Predictions of a model fitted to DFT for real and hypothetical materials.

InMg2Sr8 in #44; ML-r²SCAN; formation energy per atom: -0.09 eV atom⁻¹
PtMn3Ge3 in #191; ML-r²SCAN; intraband plasma frequency: 3.70 eV